Surrogate-model predictions for possibly hypothetical materials

With ML-r²SCAN, we obtain for the (111) surface plane of Al4PdCd3 (space group P4/mmm) a surface energy of 0.72 J/m2.